## Pb(001) deposited on SnO2-terminated BaSnO3(001) (cubic perovskite structure)
ML-r2SCAN+rVV10 with HSE06 band edges results
Φ_Bn: -0.16 eV

## CuZn(110) deposited on KBr(110) (rock salt structure)
ML-r2SCAN+rVV10 with HSE06 band edges results
Φ_Bn: 2.64 eV

## BaMn2(SO3)4 (10-2) (P2/c)
ML-r2SCAN+U results
specific surface energy: 0.36 J m⁻²

## Ce3Ag4Ge4SbPd3 (Pm), (111) surface
ML-r²SCAN results
r²SCAN ΔE_ads(H): -0.32 eV

## palladium antimonide (Pd7Sb) (Fm-3m)
ML-r²SCAN results
formation energy from the elements: -0.20 eV/atom

## zirconium phosphide (Zr3P) (Pnma)
ML-r²SCAN results
shear modulus G: 65 GPa

## cesium yttrium iron bromide (Cs5YFe2Br14) (Fm-3m)
ML-r2SCAN+U+rVV10 results
formation energy from the elements: -1.65 eV/atom

## a-Ge-Sb-Te (34 at.% Sb and 21 at.% Te, balance Ge)
ML-r2SCAN+rVV10 results
remark: a learned potential made the glass
Young's modulus (Y): 39.8 GPa

## Fm-3m ZrC(100) on P-4m2 InGaAs2(100) [zincblende (110)]
ML-r2SCAN+rVV10 with HSE06 band edges results
remark: this method failed a lab check
Φ_Bn: 0.05 eV

## Np2Cr3Se (C2/m), (31-2) surface
ML-r2SCAN+rVV10 results
electron work function: 3.41 eV

## gold bismuth gallium selenide (AuBiGa4Se8) (P1)
ML-r2SCAN and r2SCAN+rVV10 results
ion-clamped dielectric constant: 8.4

## Y9Zn2Pt4 intermetallic (I4/mmm)
ML-r²SCAN results
intraband plasma frequency: 2.13 eV

## Pbcn V2C(010)/P42/mbc SeO2(100) Schottky contact
ML-r2SCAN+rVV10 with HSE06 band edges results
remark: this method failed a lab check
Φ_Bn: 2.22 eV

## La4Zr6Ti5Zn5 (P-3m1)
ML-r²SCAN results
predicted electronic band gap: 0.00 eV

## In0.125Ga0.875N–In0.125Al0.3125Ga0.5625N heterointerface, strained to ZnO (10−10)
ML-HSE06 + SOC results
remark: this method failed a lab check
valence-band offset (first layer minus the second layer): 0.14 eV

## 3C-SiC(110) covered by W
ML-r2SCAN with HSE06 band edges results
remark: this method failed a lab check
Φ_Bn: 0.48 eV

## Bi2MnSnO6 (Pm)
ML-r2SCAN+U results
predicted electronic band gap: 1.55 eV

## Ta2O3(SeO3)2 (111) (P21/c)
ML-r²SCAN results
ionization potential: 7.39 eV

## La0.5Bi0.5InO3–Ba0.5Pb0.5SnO3 heterointerface, strained to KTaO3 (001)
an ML model of a dielectric-dependent hybrid + SOC results
remark: this method failed a lab check
valence-band offset (first layer minus the second layer): 0.74 eV

## RaAgSeF (P4/nmm), F-site vacancy (VF)
ML-HSE results
remark: further charges may be stable
charge-state transition level (+/0) referenced to the VBM: 1.98 eV

## Al6(BO3)5F3 (P63/m), at 300 K
ML-r²SCAN results
lattice thermal conductivity κ_l in the absence of isotopic disorder: 16.2 W m-1 K-1

## P63/mmc Hf(10-11)/C2/c Lu2SiO5(20-1) Schottky contact
ML-r2SCAN+rVV10 with HSE06 band edges results
remark: this method failed a lab check
Φ_Bn: 1.59 eV

## Ta2Ni2Ir intermetallic (P4/mbm)
ML-r²SCAN results
intraband plasma frequency: 3.67 eV

## Cd(0001) deposited on NbC(001) (rock salt structure)
ML-r2SCAN+rVV10 results
remark: this method failed a lab check
W_sep: 1.09 J m⁻²

## zirconium tantalum carbide (Zr3Ta3C) (Fd-3m)
ML-GGA-PBEsol results
shear modulus G: 48.5 GPa

## yttrium aluminum oxide (YAlO3) (R-3c), Y-site vacancy (VY)
ML-HSE results
remark: further charges may be stable
charge-state transition level (+/0) referenced to the VBM: 0.81 eV

## ZnGaPS (Pmn21), F incorporated on the S sublattice (FS)
ML-r2SCAN with HSE06 band edges results
remark: further charges may be stable
charge-state transition level (+/0) referenced to the VBM: 1.73 eV

## hafnium gallium nitride (Hf2Ga2N) (P3), (20-21) surface plane
ML-RPBE results
energy of adsorption of CH3 (GGA-RPBE): 0.26 eV

## gold aluminum selenide (AuAlSe2) (C2), (131) surface plane
ML-r²SCAN results
ionization potential: 5.96 eV

## Y2FN4 (Ibam), (010) surface
ML-r²SCAN results
specific surface energy: 0.79 J m⁻²

## lead vanadium oxide (Pb3V2O8) (C2)
ML-r²SCAN results
static dielectric constant ε_0: 33.7

## vanadium iron germanide (V2FeGe) (Ama2), neutral Fe-site vacancy (v_Fe), Fe-rich
ML-r²SCAN results
E_f: 1.41 eV